Surrogate-model predictions

{"compound": "monoclinic ZrO2", "space_group": "P21/c", "system": "C on O's site next to Cu on Zr's site", "method": "estimated HSE06 hybrid DFT", "complex binding energy (positive means attraction) for (C(O)–Cu(Zr))′ from C(O)^• + Cu(Zr)′′ [eV]": 3.17}
{"compound": "C", "space_group": "Fd-3m", "system": "scandium substitutional neighboring hydrogen in an interstitial position", "method": "ML-predicted HSE06 hybrid DFT", "remark": "shallow levels aren't counted", "(-1/-2) level relative to the valence band maximum [eV]": 5.02}
{"compound": "rock-salt MgO", "system": "Cl(i) diffusion, singly negative", "method": "ML-HSE06 hybrid DFT", "migration barrier [eV]": 1.42}
{"compound": "w-AlN", "system": "nitrogen divacancy", "method": "estimated HSE06 hybrid DFT", "complex binding energy (positive means attraction) for (V(N)–V(N))^•• from V(N)^• + V(N)^• [eV]": -0.35}
{"compound": "C-type O3Y2", "system": "magnesium-on-yttrium substitution neighboring a silicon-on-yttrium substitution", "method": "surrogate HSE06 hybrid DFT", "remark": "shallow levels aren't counted", "(0/-2) level's depth below the conduction band minimum [eV]": 0.75}
{"compound": "rutile O2Sn", "system": "S(i) diffusion, net charge 0", "method": "ML-r2SCAN meta-GGA", "migration barrier [eV]": 0.75}
{"compound": "hexagonal GaN", "system": "beryllium in an interstitial position neighboring lithium in an interstitial position", "method": "estimated HSE06 hybrid DFT", "remark": "shallow levels aren't counted", "(+3/+1) level relative to the valence band maximum [eV]": 2.88}
{"compound": "θ-Al2O3", "space_group": "C2/m", "system": "Hf on Al's site next to interstitial Fe", "method": "ML-estimated HSE06 hybrid DFT", "remark": "shallow levels aren't counted", "(0/-1) level relative to the valence band maximum [eV]": 5.68}
{"compound": "4H-CSi", "system": "gold-on-carbon substitution neighboring a fluorine-on-carbon substitution", "method": "ML-HSE06 hybrid DFT", "complex binding energy (positive means attraction) for Fermi energy at the valence band edge [eV]": 0.01}
{"compound": "zinc-blende TeZn", "system": "hafnium-on-zinc substitution neighboring a zinc interstitial", "method": "ML-estimated HSE06 hybrid DFT", "remark": "shallow levels aren't counted", "(+4/+2) level relative to the valence band maximum [eV]": 0.47}
{"compound": "zircon-type HfO4Si", "system": "Lu(i) diffusion, triply positive", "method": "ML-HSE06 hybrid DFT", "migration barrier [eV]": 1.35}
{"compound": "c-BN", "system": "arsenic-on-boron substitution neighboring a magnesium-on-boron substitution", "method": "ML-predicted HSE06 hybrid DFT", "complex binding energy (positive means attraction) for Fermi energy at mid-gap [eV]": 1.55}